Surrogate-model predictions

surrogate r2SCAN+rVV10 gives Pnma PbBr2(001) on R3m InSe(0001) a work of separation W_sep of 0.2 J/m2. surrogate r2SCAN+rVV10 predicts that tetragonal Hf₂Ge(112) on a L12 VRh₃(110) substrate has a work of separation W_sep of 4.8 J/m2.